Surrogate-model predictions

Q: What does ML-estimated r2SCAN+rVV10 give for the interface between Cu (111) and MoSi2 (110) (remark: this method has passed no lab check, and failed one on pairs that react)?
A: The ideal work of separation is 3.29 J m⁻².

Q: What does ML-estimated r2SCAN+rVV10 give for the interface between Ir (001) and C-terminated WC (0001) (remark: this method has passed no lab check, and failed one on pairs that react)?
A: The ideal work of separation is 6.07 J m⁻².

Task: estimate the ML-estimated r2SCAN+rVV10 result for cubic YSb (100) with a cubic NbN (100) overlayer.
Answer: ideal work of separation 1.14 J m⁻²

Q: What does ML-estimated r2SCAN+rVV10 give for Fm-3m HfN(100) on I4/mmm MoSi2(110)?
A: The ideal work of separation is 2.6 J m⁻².

Task: estimate the ML-estimated r2SCAN+rVV10 result for P63/mmc ScTe(10-13) on Fm-3m Fe3Al(111).
Answer: ideal work of separation 2.52 J m⁻²

Q: What does ML-estimated r2SCAN+rVV10 give for Ni(111) on O-ended PdCoO2(0001) (delafossite structure) (remark: this method has passed no lab check, and failed one on pairs that react)?
A: The ideal work of separation is 3.68 J m⁻².

Task: estimate the ML-estimated r2SCAN+rVV10 result for cubic CdF2 (110) with a cubic Ag2O (110) overlayer.
Answer: ideal work of separation 1.07 J m⁻²

Q: What does ML-estimated r2SCAN+rVV10 give for tetragonal Co2B (211) with a tetragonal TiAlN2 (001) [rock salt (100)] overlayer?
A: The ideal work of separation is 2.97 J m⁻².

Q: What does ML-estimated r2SCAN+rVV10 give for cubic BaF2 (111) with a cubic CdF2 (111) overlayer?
A: The ideal work of separation is 0.5 J m⁻².

Task: estimate the ML-estimated r2SCAN+rVV10 result for tetragonal Nb4O5 (201) with an orthorhombic AuSn4 (001) overlayer.
Answer: ideal work of separation 1.22 J m⁻²

Q: What does ML-estimated r2SCAN+rVV10 give for P4/mbm YB4(001) on Ibam Ba2ZnSb2(010) (remark: this method failed a lab check: work of separation)?
A: The ideal work of separation is 2.34 J m⁻².

Task: estimate the ML-estimated r2SCAN+rVV10 result for hexagonal ZnO (11-20) with a tetragonal Cu2ZnSnS4 (001) overlayer.
Answer: ideal work of separation 1.28 J m⁻²